At the ML-HSE06 hybrid DFT level, monoclinic Ca3 Cl3 S1 Se2 (C2/m) shows an estimated minimum vertical gap between the valence and conduction bands of 2.16 eV.
At the ML-r2SCAN meta-GGA level, tetragonal Ag1 Pt1 Sc1 Y1 (P4mm) shows an imaginary part of the interband dielectric function at 0.5 eV of 50.